Surrogate-model predictions

{"formula": "body-centered tetragonal indium (110)/rutile ruthenium dioxide (100) interface", "xc": "ML-estimated r2SCAN+rVV10", "work of separation [J/m^2]": 1.65}
{"formula": "CrB-type nickel monoboride (111)/cubic SrHg (110) interface", "xc": "ML-estimated r2SCAN+rVV10", "work of separation [J/m^2]": 2.13}
{"formula": "CsCl-type TmTl (100)/orthorhombic indium phosphate (011) interface", "xc": "ML-estimated r2SCAN+rVV10", "remark": "this method failed a lab check: work of separation", "work of separation [J/m^2]": 3.7}
{"formula": "tetragonal molybdenum disilicide (001)/orthorhombic ZrPtGe (001) interface", "xc": "ML-estimated r2SCAN+rVV10", "work of separation [J/m^2]": 3.34}
{"formula": "I4/mmm NbPd3(001) on Fdd2 PdF4(100)", "xc": "ML-estimated r2SCAN+rVV10", "remark": "this method failed a lab check: work of separation", "work of separation [J/m^2]": 4.66}
{"formula": "Cmcm Y3Ge4(001) on P63/mmc Ti(0001)", "xc": "ML-estimated r2SCAN+rVV10", "work of separation [J/m^2]": 3.08}
{"formula": "cubic potassium zinc fluoride (110)/cubic barium oxide (100) interface", "xc": "ML-estimated r2SCAN+rVV10", "work of separation [J/m^2]": 0.45}
{"formula": "cubic HoTl (110)/cubic SiGe (110) interface", "xc": "ML-estimated r2SCAN+rVV10", "remark": "this method failed a lab check: work of separation", "work of separation [J/m^2]": 2.37}